To the reader: each result here is what a machine-learned model estimates the named functional would give, not a calculation or measurement. Some random noise has been added.

For the bulk-to-interface transfer energy (dopant energy at the best interface site minus that in the semiconductor) of the Zr2Si (relaxed from COD 2310931)/Ge (111) interface with the Ga-on-Ge substitution (remark: an idealized interface), ML-predicted r2SCAN yields about -0.3 eV.
Turning to Ti at an interstitial site at the interface of SiGe (100) with an overlayer of Yb3Si5 (remark: an idealized interface), the ML-predicted r2SCAN interface segregation energy amounts to about -1.3 eV.
The value we adopt for the ML-predicted HSE06 complex binding energy (neutral defects, isolated defects minus complex) of the Li interstitial next to the Au interstitial in Si is 0.6 eV.
Density functional theory with ML-predicted HSE06 puts the binding energy (positive if they attract) (between neutral defects) for a palladium substitutional on germanium next to an interstitial vanadium atom in zinc blende Si0.5Ge0.5 (F-43m, atomically ordered alloy) at about 2.2 eV.
With the ML-predicted r2SCAN functional, the interfacial segregation energy (energy at the preferred interface site, taking the semiconductor interior as zero) for one Zr atom in an interstitial position at the junction of PdSi and Ge (100) (remark: an idealized interface) works out to -2.36 eV.
For a cluster of one Bi and one C substituted next to a vacancy in diamond-cubic germanium (remark: all defects neutral), the ML-predicted HSE06 overall binding energy is about 2.0 eV.
The table lists the ML-predicted r2SCAN segregation energy for an interface between a-Ta0.7Ga0.3O2.2 and Si (100) containing the Zr interstitial (remark: an idealized interface; a learned potential made the glass) as -1.8 eV.
Next is an interface between a-Dy0.6Hf0.4O1.7 and SiGe3 (001) containing interstitial C (remark: an idealized interface; a learned potential made the glass), where ML-predicted r2SCAN puts the segregation energy (dopant energy at the best interface site minus that inside the semiconductor) at -1.7 eV.
With the ML-predicted HSE06 functional, the binding energy (positive if they attract) (between neutral defects) for beryllium on the germanium site paired with strontium on the germanium site (Be$_\text{Ge}$–Sr$_\text{Ge}$) in zinc blende Si$_{0.5}$Ge$_{0.5}$ (F-43m, an ordered alloy) works out to about 1.0 eV.
ML-predicted HSE06 puts the pairing energy (neutral defects, > 0 is attractive) for the (Be_Zn–Hf_Zn) defect complex in zinc-blende ZnTe at about 0.9 eV.
The ML-predicted HSE06 number for the pair binding energy (neutral pair from neutral constituents, energy released on pairing) of the Ba(Al)–C(As) complex in B3 aluminum arsenide is 1.0 eV.
ML-predicted r2SCAN+rVV10 puts the work of adhesion (energy per area to part the interface into relaxed surfaces, leaving the impurity where the energy is lower) for the Ru (0001)/CdF2 (111) interface with 8.0 Al atoms per square nanometre (remark: this method failed a lab check: a work of adhesion's change between two substrates) at about 1.9 J m-2.
The ML-predicted r2SCAN result for the segregation energy (best interface site versus semiconductor bulk, negative values favour pile-up) of interstitial Nb placed at the Hf2Ga3-on-Ge (111) interface (remark: an idealized interface) is -3.1 eV.
